Machine-learning estimates for possibly hypothetical materials (not simulated directly).

## Ti3ZrN4 [Cmmm]
ML-DFT (r2SCAN) results
shear modulus: 184 GPa